Within ML-HSE06+SOC, the In0.25Ga0.75As0.625Sb0.375–In0.5625Ga0.4375As0.625P0.375 heterointerface, (001) orientation, at the in-plane lattice constant of InP (remark: this method failed a lab check) is found to have an Ec(second layer) - Ec(first layer) of -0.1 eV.
Within ML-HSE06+SOC, the ZnxCd1−xSe (x = 0.5625)–gallium phosphide heterointerface, (001) orientation, at the in-plane lattice constant of InP (remark: this method failed a lab check) is found to have an Ec(second layer) - Ec(first layer) of 0.1 eV.